Rough figures, taken from calculations and perturbed at random

| compound | space group | system | functional | remark | result |
|---|---|---|---|---|---|
| alpha-Al₂O₃ | R3̄c, rhombohedral | Hf–vacancy defect pair (Hf_Al–V_Al) | approximate DFT-HSE06 | v_Al can rearrange into a lower defect | E_bind for Hf_Al¹⁺ + V_Al²⁻ → (Hf_Al–V_Al)¹⁻ (energy cost of separating the pair) 1.54 eV |
| wurtzite GaN | P6₃mc, hexagonal | vacancy–H defect pair (V_N–Hᵢ) | approximate DFT-HSE06 | the atom fills the vacancy | E_bind for V_N¹⁺ + Hᵢ¹⁺ → (V_N–Hᵢ)²⁺ (energy cost of separating the pair) 0.92 eV |
| HfO2 | Pca21 | La on Hf's site next to Mg on Hf's site | approximate DFT-HSE06 | - | charge-state transition level (0/1-) referenced to the VBM 0.7 eV |